# Machine-learning estimates for real and hypothetical materials (not simulated directly)

With ML-r2SCAN+rVV10, we obtain for Gd4Si3S12 [R3c] (temperature: 300) an isotropic average of the lattice thermal conductivity tensor at 300 K without isotopic disorder (phonon Boltzmann equation, r2SCAN meta-GGA) of 0.60 W/m·K.
Calculations on Fddd Ag2SO4(111) on Cmcm CaSO4(010), fit 2 with ML-r2SCAN+rVV10 with HSE06 band edges yield a VBO (Ag2SO4 − CaSO4) of 1.89 eV.
Calculations on gallium on the sulfur site (Ga_S) in Cu6BaGe2S8 [Pbcm] (under the most favorable growth conditions for the defect) with ML-r2SCAN with HSE06 band edges (remark: further charges may be stable) yield an energy of defect formation with the Fermi level at the gap centre of 2.22 eV.
Calculations on CaLi4N2 [Pmm2] with ML-DFT (r2SCAN) yield an estimated band gap Eg of 1.49 eV.
Calculations on K(110) on InTaO4(010) (wolframite structure) with ML-r2SCAN+rVV10 with HSE06 band edges yield an electron injection barrier of 1.24 eV.
With ML-r2SCAN+rVV10 with HSE06 band edges, we obtain for the NiO(100)/CdTe(111)B heterojunction, fit 2 a VBO (NiO − CdTe) of -0.95 eV.
With ML-r2SCAN with HSE06 band edges, we obtain for the NbC–GaAs(100) interface (remark: this method failed a lab check) an electron injection barrier of 0.49 eV.
With ML-HSE06 with spin-orbit coupling where it matters, averaged at 300 K, over all directions, we obtain for Pd2TlO3 [R-3m] a direction-averaged hole mass from HSE06 of 1.08 mₑ.